# Neural-network predictions for known or invented materials

crystal & space group & functional & result \\
\hline
CsTi2Cl7 & P2/c & ML-r²SCAN+U+rVV10 & phonon free energy at 298 K -24 meV per atom \\
Zn2AgAu6Pd & C2/m & ML-r2SCAN & imaginary dielectric function ε2 (interband only) at 3 eV 8.1 \\